Estimates from a network trained on simulations for materials that may not exist:

When crystalline W3MoN4 on amorphous HfO2 with 2 O/nm² between them is calculated with ML-r2SCAN (remark: a learned potential made the glass), the unrelaxed work of separation is 3.3 J m⁻².
We ran ML-r2SCAN on the InSr–amorphous Al2O3 interface (remark: a learned potential made the glass) and found that its unrelaxed work of separation is 1.9 J m⁻².
We ran ML-r2SCAN on Zr3Pd on amorphous Al2O3 (remark: a learned potential made the glass) and found that its unrelaxed work of separation is 3.3 J m⁻².
When Ta3V on amorphous Al2O3 is calculated with ML-r2SCAN (remark: a learned potential made the glass), the unrelaxed work of separation is 3.1 J m⁻².